Estimates for ideal, clean interfaces

trigonal Ti<sub>2</sub>O(01-11)/γ′-Cu<sub>3</sub>Al(100) stack by ML-estimated r2SCAN+rVV10 → work of separation 3.1 J/m²
tetragonal SrCu<sub>2</sub>O<sub>2</sub>(101)/rhombohedral BaTiF<sub>6</sub>(11-20) stack by ML-estimated r2SCAN+rVV10 → work of separation 0.6 J/m²
Fm-3m Mg2Ge(111) on P63/m Si3N4(0001) by ML-estimated r2SCAN+rVV10 → work of separation 2.2 J/m²
TaN(10-10) (P-6m2)/cubic MgRh<sub>2</sub>O<sub>4</sub>(110) stack by ML-estimated r2SCAN+rVV10 (remark: this method failed a lab check: work of separation) → work of separation 2.3 J/m²
Be(0001) on zircon-structured ZrSiO<sub>4</sub>(101) by ML-estimated r2SCAN+rVV10 (remark: this method failed a lab check: a work of adhesion's change between two substrates) → work of separation 1.2 J/m²
Pnma NiSi(011) on Immm Na2PtO2(011) by ML-estimated r2SCAN+rVV10 (remark: this method failed a lab check: work of separation) → work of separation 1.6 J/m²
cubic InSb(110)/orthorhombic BaCu<sub>2</sub>Se<sub>2</sub>(100) stack by ML-estimated r2SCAN+rVV10 → work of separation 0.7 J/m²
cubic RbCaF<sub>3</sub>(110)/rhombohedral CuGaO<sub>2</sub>(01-12) stack by ML-estimated r2SCAN+rVV10 → work of separation 1.1 J/m²
rutile IrO<sub>2</sub>(100)/hexagonal SrAgP(0001) stack by ML-estimated r2SCAN+rVV10 (remark: this method failed a lab check: work of separation) → work of separation 1.9 J/m²
hexagonal Ta<sub>3</sub>AlC<sub>2</sub>(0001)/orthorhombic ZrSi(111) stack by ML-estimated r2SCAN+rVV10 → work of separation 4.3 J/m²
β-WP<sub>2</sub>(010)/γ′-Cu<sub>3</sub>Al(001) stack by ML-estimated r2SCAN+rVV10 → work of separation 2 J/m²
fcc Ag(100)/hexagonal NbN(10-12) stack by ML-estimated r2SCAN+rVV10 → work of separation 2.8 J/m²
L12 VRh<sub>3</sub>(100)/Pu2C3-type Y<sub>2</sub>C<sub>3</sub>(100) stack by ML-estimated r2SCAN+rVV10 → work of separation 3.1 J/m²
bcc V(100)/tetragonal FeF<sub>2</sub>(001) stack by ML-estimated r2SCAN+rVV10 (remark: this method failed a lab check: work of separation) → work of separation 2.5 J/m²
cubic Ge(110)/cubic BaZrO<sub>3</sub>(100) stack by ML-estimated r2SCAN+rVV10 → work of separation 0.7 J/m²
cubic C(100)/hexagonal BN(0001) stack by ML-estimated r2SCAN+rVV10 → work of separation 0.6 J/m²
I4/mmm Pr2O2Te(101) on F-43m GaAs(111)B by ML-estimated r2SCAN+rVV10 → work of separation 1 J/m²
rhombohedral InF<sub>3</sub>(01-12)/rhombohedral RbTbSe<sub>2</sub>(10-14) stack by ML-estimated r2SCAN+rVV10 → work of separation 0.7 J/m²
CdSb-type ZnAs(100)/orthorhombic ZnSiN<sub>2</sub>(010) stack by ML-estimated r2SCAN+rVV10 → work of separation 1.3 J/m²
Fm-3m Rb2S(110) on R-3c NdAlO3(01-12) by ML-estimated r2SCAN+rVV10 → work of separation 1 J/m²
hexagonal La(0001)/cubic Sc<sub>3</sub>InN(110) stack by ML-estimated r2SCAN+rVV10 → work of separation 1.9 J/m²
hexagonal Nb<sub>3</sub>S<sub>4</sub>(10-10)/cubic NbC(100) stack by ML-estimated r2SCAN+rVV10 → work of separation 1.8 J/m²
Pm-3m Cu3Au(110) on Pna21 MgSiN2(010) by ML-estimated r2SCAN+rVV10 (remark: this method failed a lab check: work of separation) → work of separation 1.6 J/m²
tetragonal Hf<sub>3</sub>Si<sub>2</sub>(100)/hexagonal AlB<sub>2</sub>(0001) stack by ML-estimated r2SCAN+rVV10 → work of separation 3.8 J/m²
hexagonal Ti(0001)/cubic CsPbCl<sub>3</sub>(110) stack by ML-estimated r2SCAN+rVV10 (remark: this method failed a lab check: work of separation) → work of separation 1.8 J/m²
monoclinic Ni<sub>5</sub>Ge<sub>3</sub>(110)/tetragonal Fe<sub>2</sub>B(101) stack by ML-estimated r2SCAN+rVV10 → work of separation 3.7 J/m²
I4/m Ti4O5(001) on Im-3m V(100) by ML-estimated r2SCAN+rVV10 → work of separation 4.6 J/m²
orthorhombic RuGa<sub>2</sub>(010)/defect chalcopyrite ZnAl<sub>2</sub>Te<sub>4</sub>(100) stack by ML-estimated r2SCAN+rVV10 → work of separation 0.9 J/m²
Fm-3m NiSi2(111) on Fm-3m HfC(100) by ML-estimated r2SCAN+rVV10 → work of separation 2.4 J/m²
orthorhombic PtGe<sub>2</sub>(010)/hexagonal YCuO<sub>2</sub>(11-20) stack by ML-estimated r2SCAN+rVV10 (remark: this method failed a lab check: work of separation) → work of separation 1.2 J/m²
cubic HfO<sub>2</sub>(110)/rhombohedral BaTiO<sub>3</sub>(11-20) stack by ML-estimated r2SCAN+rVV10 → work of separation 2 J/m²
fcc Cu(111)/orthorhombic BaZnOS(110) stack by ML-estimated r2SCAN+rVV10 (remark: this method failed a lab check: work of separation) → work of separation 1.4 J/m²